Estimates, from a fitted model

Columns: ML-estimated forbidden gap [eV]; ML-estimated heat of formation [eV/at.]; ML-estimated θ_D [K]; ML-estimated volume per atom [Å³]; ML-estimated volume modulus [GPa]
NaI0.05Cl0.95: 7.81, -2.1, 294, 23.3, 24
chlorine monofluoride: 3.67, -0.50, 167, 20.0, 7.7
MnAs<sub>2</sub>Ag<sub>2</sub>S<sub>6</sub> [P2<sub>1</sub>/c]: 1.70, -0.31, 198, 21.2, 33
Tl<sub>4</sub>Mg(SiO<sub>3</sub>)<sub>2</sub>: 3.01, -2.0, 221, 17.46, 46
K<sub>6</sub>Ta<sub>0.8</sub>Nb<sub>3.2</sub>S<sub>25</sub>: 1.95, -0.9, 215, 24.7, 19
Sr2As0.9P0.1SbO5: 3.11, -2.4, 290, 16.98, 51
SnVIr: 0.85, -0.41, 304, 18.33, 160
Mg<sub>0.03</sub>Li<sub>1.97</sub>Ge<sub>4</sub>O<sub>9</sub>: 5.20, -2.1, 527, 11.08, 110
Sm2CdTe0.1S3.9: 2.33, -1.9, 238, 25.7, 71
KGe2BiO6: 3.52, -1.8, 320, 15.31, 54
GdSi3Sb5: 0.53, -0.27, 229, 25.9, 54
Cu3Ag6S10I: 1.35, -0.19, 202, 20.6, 52
NaZrCuS<sub>3</sub> [Cmcm]: 1.49, -1.4, 280, 19.44, 47
KSb<sub>2</sub>BiSe<sub>6</sub>: 0.95, -0.44, 157, 28.8, 25
Rb<sub>2</sub>SnGeBr<sub>6</sub>: 2.09, -1.3, 136, 36.3, 15
Al<sub>0.64</sub>In<sub>0.13</sub>Ga<sub>0.23</sub>N<sub>0.9</sub>P<sub>0.1</sub>: 3.67, -1.1, 678, 12.03, 170
Ga<sub>2</sub>SnS<sub>4</sub>: 2.46, -0.77, 252, 23.0, 31
MgCd<sub>2</sub>Zn<sub>2</sub>Te<sub>5</sub>: 2.12, -0.63, 184, 31.1, 43
Ca<sub>0.9</sub>Mg<sub>0.1</sub>Te: 3.47, -1.8, 242, 31.4, 41
K<sub>2</sub>NaNdF<sub>6</sub>: 9.43, -3.6, 317, 16.86, 39
SbAsS<sub>2</sub>Cl<sub>6</sub>: 2.55, -0.63, 152, 28.1, 11
SrCaCdAs<sub>2</sub>: 1.26, -1.1, 268, 26.5, 48
Sr<sub>3</sub>MgRuO<sub>6</sub>: 1.02, -2.7, 419, 13.40, 120
Nb1.07O0.6S1.4: 0.59, -1.6, 312, 17.64, 71
Ba<sub>0.8</sub>Sr<sub>0.2</sub>ReH<sub>9</sub>: 3.52, -0.24, 278, 10.37, 24
CoPBr: 1.27, -0.57, 295, 18.24, 47
Ho<sub>0.59</sub>Gd<sub>0.41</sub>FeO<sub>3</sub>: 1.97, -2.8, 474, 11.45, 180
Rb<sub>3</sub>Ta<sub>3</sub>(BO<sub>6</sub>)<sub>2</sub>: 4.19, -2.8, 405, 13.52, 150
V<sub>5</sub>Cu<sub>0.2</sub>Tl<sub>0.8</sub>Se<sub>8</sub>: 0.23, -0.8, 256, 19.91, 69
TbCeO3: 2.69, -3.9, 381, 15.03, 140
Cu0.95Ag0.05SnO3: 2.43, -1.5, 486, 11.11, 170
AlTlTe<sub>2</sub>: 1.27, -0.52, 153, 30.8, 23